# Neural-network predictions (not calculations)

Task: estimate the ML-r2SCAN result for a (011)-oriented Ca2YPaN4 surface in P2/m, #10.
Answer: estimated surface gap 1.1 eV

Q: What does ML-r2SCAN give for a (211)-oriented CdS surface in F-43m, #216?
A: The estimated surface gap is 1.3 eV.

Task: estimate the ML-r2SCAN result for a (0001)-oriented TmSc(PO4)2 surface in P-3m1, #164 (remark: 4f levels left out).
Answer: estimated surface gap 3.8 eV

Task: estimate the ML-r2SCAN result for a (01-114)-oriented PbNb2O3(PO4)2 surface in R-3c, #167.
Answer: estimated surface gap 2.1 eV

Q: What does ML-r2SCAN give for a (110)-oriented LuTaO4 surface in C2/c, #15?
A: The estimated surface gap is 4.5 eV.

Q: What does ML-r2SCAN give for the (0001) surface of RaMg2N2 in P-3m1?
A: The estimated surface gap is 0.8 eV.

Task: estimate the ML-r2SCAN result for a (111)-oriented Ca2C surface in Fm-3m, #225.
Answer: estimated surface gap 0.6 eV

Task: estimate the ML-r2SCAN result for a (10-11)-oriented SrCa2N2 surface in P-3m1, #164.
Answer: estimated surface gap 1.1 eV